Machine-learning estimates, not calculations

hexagonal TiB2(10-11)/tetragonal Ta2Ni(110) stack | ML-predicted r²SCAN+rVV10 | work of separation 5.1 J/m²
Pm-3m Cu3Au(100) on R-3c Al2O3(11-23) | ML-predicted r²SCAN+rVV10 (remark: this method failed a lab check: work of separation) | work of separation 1.7 J/m²